Surrogate-model predictions

crystal & functional & remark & result \\
\hline
Na(111) grown on Rh(111) & estimated r2SCAN+rVV10 & - & work of interfacial separation 1.73 J m⁻² \\
Cd(0001) on Li2O(110) (antifluorite structure) & estimated r2SCAN+rVV10 & this method failed a lab check: a work of adhesion's change between two substrates & work of separation (WoS) 0.74 J m⁻² \\